Estimates for ideal, clean interfaces

compound; theory; interfacial work of separation [J/m2]
Pm-3m Sr3SnO (100) grown on Fm-3m Au (111); ML-estimated r²SCAN+rVV10; 2.06